Surrogate-model predictions

Task: estimate the surrogate r²SCAN+rVV10 result for a film of trigonal CaMg2Bi2 (10-11) on cubic lithium fluoride (100).
Answer: interfacial work of separation 0.43 J/m^2

Task: estimate the surrogate r²SCAN+rVV10 result for a film of rhombohedral aluminum fluoride (10-14) on hexagonal boron nitride (0001).
Answer: interfacial work of separation 0.23 J/m^2

Q: What does surrogate r²SCAN+rVV10 give for a film of cubic MgSe2 (100) on monoclinic Ba3P14 (010)?
A: The interfacial work of separation is 0.36 J/m^2.

Task: estimate the surrogate r²SCAN+rVV10 result for lanthanum (111) on a diniobium carbide (0001) (anti-CdI2 structure) substrate (remark: this method has passed no lab check, and failed one on pairs that react).
Answer: interfacial work of separation 3 J/m^2

Q: What does surrogate r²SCAN+rVV10 give for Fm-3m Rh(100) on Fm-3m InTe(111)?
A: The interfacial work of separation is 2.69 J/m^2.

Q: What does surrogate r²SCAN+rVV10 give for a film of cubic copper (110) on orthorhombic magnesium niobate (100) (remark: this method failed a lab check: work of separation)?
A: The interfacial work of separation is 1.24 J/m^2.

Q: What does surrogate r²SCAN+rVV10 give for a film of cubic SmRh (110) on tetragonal AlInAs2 (001) [zincblende (100)] (remark: this method failed a lab check: work of separation)?
A: The interfacial work of separation is 1.83 J/m^2.

Task: estimate the surrogate r²SCAN+rVV10 result for Cmcm Pd3S(001) on Pm-3m BaZrO3(110) (remark: this method failed a lab check: work of separation).
Answer: interfacial work of separation 0.93 J/m^2